Compound, Functional, Barrier height Φ_Bn [eV]
Ti(0001)–TiO2-terminated SrTiO₃(001) interface, ML-r2SCAN+rVV10 with HSE06 band edges, -0.01
Pt(001) on TiO2(001) (brookite structure), ML-r2SCAN+rVV10 with HSE06 band edges, 1.12
Sc(0001)–LaAlO₃(101̄0) interface, ML-r2SCAN+rVV10 with HSE06 band edges, 1.02
Ga(010) on Zr-ended CaZrO3(010) (orthorhombic perovskite structure), ML-r2SCAN+rVV10 with HSE06 band edges, 2.04
Ti(0001)–LiGaO₂(010) interface, ML-r2SCAN+rVV10 with HSE06 band edges, 0.74
Na(110)–Si₂N₂O(010) interface, ML-r2SCAN+rVV10 with HSE06 band edges, 3.27
CoAl(110)–BaF₂(111) interface, ML-r2SCAN+rVV10 with HSE06 band edges, 3.04
CuZn(110)–Al₂SiO₅(101) interface, ML-r2SCAN+rVV10 with HSE06 band edges, 2.83